Calculated results with some random noise added

{"formula": "aluminum nitride (AlN)", "sg": "P63mc", "case": "La_i diffusion, wurtzite, charge state +3", "xc": "approximate HSE06 hybrid DFT", "remark": "In r2SCAN a form with the displaced host atom further from the guest, or the host further rearranged, lies up to 1.0 eV below the lowest compact form", "migration barrier (within the (0 0 1) plane) [eV]": 1.4}
{"formula": "nickel disilicide (NiSi2)", "sg": "Fm-3m", "case": "nickel-vacancy-assisted migration of nickel-site indium, fluorite-type", "xc": "approximate r2SCAN meta-GGA", "remark": "In r2SCAN the search met a form with two or more host atoms on other elements' sites, 3.3 eV under the path's top", "migration barrier (in all three dimensions) [eV]": 3.19}
{"formula": "magnesium oxide (MgO)", "sg": "Fm-3m", "case": "magnesium-vacancy-assisted migration of magnesium-site cadmium, rock-salt, charge state -2", "xc": "approximate HSE06 hybrid DFT", "migration barrier (in all three dimensions) [eV]": 1.69}
{"formula": "SnO", "sg": "P4/nmm", "case": "S migration by the vacancy mechanism, tetragonal, on O's site, paired with a vacancy of O, charge 0", "xc": "approximate r2SCAN meta-GGA", "remark": "The lowest form's or the saddle's largest moves, in the smaller cell and then in HSE06, add up to over 0.8 Å, so HSE06's value is less sure", "migration barrier (within the (0 0 1) plane) [eV]": 1.18}
{"formula": "zinc selenide (ZnSe)", "sg": "F-43m", "case": "Ag_i diffusion, zinc-blende, charge state +1", "xc": "approximate HSE06 hybrid DFT", "migration barrier (in all three dimensions) [eV]": 0.48}
{"formula": "yttrium oxyfluoride (YOF)", "sg": "R-3m", "case": "K_i diffusion, rhombohedral, charge state +1", "xc": "approximate r2SCAN meta-GGA", "migration barrier (within the (0 0 1) plane) [eV]": 2.36}
{"formula": "Si2N2O", "sg": "Cmc21", "case": "Mn migration by the interstitial mechanism, orthorhombic, charge 0, unpaired electrons: 3", "xc": "approximate HSE06 hybrid DFT", "remark": "In HSE06 the form with 5 unpaired electrons is 0.12 eV lower, and its own barrier is 0.47 eV", "migration barrier (along [0 0 1]) [eV]": 0.71}
{"formula": "beryllium oxide (BeO)", "sg": "P63mc", "case": "P_i diffusion, wurtzite, charge state +5", "xc": "approximate r2SCAN meta-GGA", "remark": "In r2SCAN another form that isn't compact lies up to 0.1 eV below the one that the barrier counts from", "migration barrier (within the (0 0 1) plane) [eV]": 3.56}
{"formula": "germania (GeO2)", "sg": "P3121", "case": "In_i diffusion, α-quartz, charge state +3", "xc": "approximate r2SCAN meta-GGA", "migration barrier (along [0 0 1]) [eV]": 0.45}
{"formula": "silicon (Si)", "sg": "Fd-3m", "case": "silicon-vacancy-assisted migration of silicon-site oxygen, diamond-cubic, charge state 0, unpaired electrons: 2", "xc": "approximate r2SCAN meta-GGA", "remark": "If the spin changes on the way, to 0 unpaired electrons, the barrier in r2SCAN could be as low as 1.97 eV; If the spin changes on the way, to 0 unpaired electrons, the barrier in HSE06 could be as low as 2.16 eV; In r2SCAN, in the smaller cell, this record's own spin lies at only 1.89 eV at the highest saddle of the path with 0 unpaired electrons", "migration barrier (in all three dimensions) [eV]": 2.37}
{"formula": "aluminum arsenide (AlAs)", "sg": "F-43m", "case": "Pd_i diffusion, zinc-blende, charge state 0", "xc": "approximate HSE06 hybrid DFT", "remark": "The lowest form's or the saddle's largest moves, in the smaller cell and then in HSE06, add up to over 0.8 Å, so HSE06's value is less sure", "migration barrier (in all three dimensions) [eV]": 0.37}
{"formula": "boron nitride (BN)", "sg": "F-43m", "case": "Cu_i diffusion, zinc-blende, charge state +1", "xc": "approximate r2SCAN meta-GGA", "migration barrier (in all three dimensions) [eV]": 0.32}
{"formula": "La2O3", "sg": "P-3m1", "case": "Sc migration by the vacancy mechanism, hexagonal, on La's site, paired with a vacancy of La, charge -3", "xc": "approximate r2SCAN meta-GGA", "migration barrier (within the (0 0 1) plane) [eV]": 1.72}
{"formula": "titanium nitride (TiN)", "sg": "Fm-3m", "case": "nitrogen-vacancy-assisted migration of nitrogen-site fluorine, rock-salt", "xc": "approximate r2SCAN meta-GGA", "migration barrier (in all three dimensions) [eV]": 3.04}
{"formula": "germanium (Ge)", "sg": "Fd-3m", "case": "W_i diffusion, diamond-cubic, charge state +1, unpaired electrons: 1", "xc": "approximate r2SCAN meta-GGA", "remark": "The search reached its limit of time before it had tried every likely hop, so a lower path is likelier than usual; If the spin changes on the way, to 3 unpaired electrons, the barrier in r2SCAN in the smaller cell could be as low as 0.66 eV", "migration barrier (in all three dimensions) [eV]": 0.45}
{"formula": "zinc telluride (ZnTe)", "sg": "F-43m", "case": "Fe_i diffusion, zinc-blende, charge state +1, unpaired electrons: 3", "xc": "approximate r2SCAN meta-GGA", "remark": "The search reached its limit of time before it had tried every likely hop, so a lower path is likelier than usual", "migration barrier (in all three dimensions) [eV]": 0.32}
{"formula": "silicon carbide (SiC)", "sg": "P63mc", "case": "Na_i diffusion, 4H, charge state +1", "xc": "approximate HSE06 hybrid DFT", "migration barrier (within the (0 0 1) plane) [eV]": 3.2}
{"formula": "copper (Cu)", "sg": "Fm-3m", "case": "copper-vacancy-assisted migration of copper-site zinc, fcc", "xc": "approximate r2SCAN meta-GGA", "migration barrier (in all three dimensions) [eV]": 0.87}
{"formula": "hafnium silicate (HfSiO4)", "sg": "I41/amd", "case": "Ta_i diffusion, zircon-type, charge state +2, unpaired electrons: 1", "xc": "approximate r2SCAN meta-GGA", "migration barrier (along [0 0 1]) [eV]": 0.33}
{"formula": "gallium phosphide (GaP)", "sg": "F-43m", "case": "phosphorus-vacancy-assisted migration of phosphorus-site selenium, zinc-blende, charge state -2", "xc": "approximate HSE06 hybrid DFT", "migration barrier (in all three dimensions) [eV]": 3.22}